Estimated by a model fitted to DFT

1. Pm-3m YAg(100) on C2/c Cu6Sn5(001): estimated r2SCAN+rVV10 interfacial work of separation 2.9 J m-2
2. Cmc21 MoP2(021) on P63/mmc La(0001): estimated r2SCAN+rVV10 interfacial work of separation 2.9 J m-2
3. hexagonal Pt2Si3 (0001) on C54 RuAl2 (001): estimated r2SCAN+rVV10 (remark: this method failed a lab check: work of separation) interfacial work of separation 2.7 J m-2
4. P4/mmm NbRu(111) on Fm-3m TiC(100): estimated r2SCAN+rVV10 interfacial work of separation 3.5 J m-2
5. Pm-3m LaMg(100) on Fm-3m Na2Se(110): estimated r2SCAN+rVV10 (remark: this method failed a lab check: work of separation) interfacial work of separation 0.7 J m-2
6. Pb (111) bonded to V-terminated V3Si (001) (A15 structure): estimated r2SCAN+rVV10 (remark: this method has passed no lab check, and failed one on pairs that react) interfacial work of separation 2.1 J m-2
7. Pt(001) on W2B(101) (CuAl2 structure): estimated r2SCAN+rVV10 (remark: this method has passed no lab check, and failed one on pairs that react) interfacial work of separation 5.7 J m-2
8. rhombohedral Bi (01-12) on orthorhombic P2O5 (100): estimated r2SCAN+rVV10 (remark: this method failed a lab check: work of separation) interfacial work of separation 0.2 J m-2
9. hexagonal LaZn5 (0001) on rhombohedral Pt3Te4 (0001): estimated r2SCAN+rVV10 interfacial work of separation 1.1 J m-2
10. tetragonal ZrSiS (001) on hexagonal Ti (0001): estimated r2SCAN+rVV10 interfacial work of separation 3 J m-2
11. cubic SrTiO3 (100) on cubic K2Pt (111): estimated r2SCAN+rVV10 interfacial work of separation 0.7 J m-2
12. P63/mmc ZrNi3(10-10) on Pm-3n W(110): estimated r2SCAN+rVV10 interfacial work of separation 5.2 J m-2
13. cubic LuPd (110) on body-centered cubic W (110): estimated r2SCAN+rVV10 interfacial work of separation 3.6 J m-2
14. rhombohedral NiS (11-20) on MoSi2-type OsAl2 (001): estimated r2SCAN+rVV10 (remark: this method failed a lab check: work of separation) interfacial work of separation 2.4 J m-2
15. cubic MgAu (110) on tetragonal TiAl3 (112): estimated r2SCAN+rVV10 interfacial work of separation 2.3 J m-2
16. Cu3Au-type NbIr3 (100) on orthorhombic CuSbS2 (001): estimated r2SCAN+rVV10 (remark: this method failed a lab check: work of separation) interfacial work of separation 2.7 J m-2
17. P-1 Ca2V2O7(101) on Cmc21 Si2N2O(110): estimated r2SCAN+rVV10 interfacial work of separation 1.4 J m-2
18. marcasite-type NiSb2 (110) on rhombohedral BiFeO3 (11-20): estimated r2SCAN+rVV10 (remark: this method failed a lab check: work of separation) interfacial work of separation 1 J m-2
19. P63/mmc Nb4AlC3(0001) on Cccm SrGa2Te4(010): estimated r2SCAN+rVV10 (remark: this method failed a lab check: work of separation) interfacial work of separation 1.4 J m-2
20. Os(0001) on Ti-ended Ti2SnC(0001) (211 MAX structure): estimated r2SCAN+rVV10 (remark: this method has passed no lab check, and failed one on pairs that react) interfacial work of separation 5.7 J m-2
21. B1 KF (100) on triclinic Nb2Se9 (001): estimated r2SCAN+rVV10 interfacial work of separation 0.2 J m-2
22. Fm-3m Cu(111) on I4/m Nb5Se4(100): estimated r2SCAN+rVV10 interfacial work of separation 1 J m-2
23. 3C-Ag (100) on monoclinic As2S3 (010): estimated r2SCAN+rVV10 (remark: this method failed a lab check: work of separation) interfacial work of separation 0.7 J m-2
24. monoclinic AlNbO4 (20-1) on rhombohedral KPrO2 (10-14): estimated r2SCAN+rVV10 interfacial work of separation 0.8 J m-2
25. P63/mmc Re(0001) on Pm-3m YAg(110): estimated r2SCAN+rVV10 interfacial work of separation 3.3 J m-2
26. P6/mmm NdGa2(0001) on P4/mmm MnPt(110): estimated r2SCAN+rVV10 interfacial work of separation 3.1 J m-2
27. tetragonal BaS3 (100) on rhombohedral RbLuSe2 (11-20): estimated r2SCAN+rVV10 interfacial work of separation 0.5 J m-2
28. Ce (111) bonded to Mo-terminated MoB2 (0001) (rhombohedral MoB2 structure): estimated r2SCAN+rVV10 (remark: this method has passed no lab check, and failed one on pairs that react) interfacial work of separation 3.4 J m-2
29. NaCl-type TbN (100) on orthorhombic CoAsS (010): estimated r2SCAN+rVV10 interfacial work of separation 1.2 J m-2
30. Pmmn Cu3Ge(001) on Pmc21 AlGaN2(010) [wurtzite (10-10)]: estimated r2SCAN+rVV10 (remark: this method failed a lab check: work of separation) interfacial work of separation 1.7 J m-2
31. hexagonal Hf5Ge3 (10-10) on cubic PtP2 (110): estimated r2SCAN+rVV10 (remark: this method failed a lab check: work of separation) interfacial work of separation 3.7 J m-2
32. C11b TaNi2 (110) on cubic FeNi3 (111): estimated r2SCAN+rVV10 interfacial work of separation 5.3 J m-2